# Estimates from a network trained on simulations for real and hypothetical materials

[ML-r2SCAN+rVV10] Pnma Ir3Si4(100) on I-42d AgAlTe2(101), fit 2: shortest distance across the interface = 2.43 Å
[ML-DFT (r2SCAN)] LaSnBO₅ (P3₁, no. 144): electron density-of-states effective mass = 0.55 m_e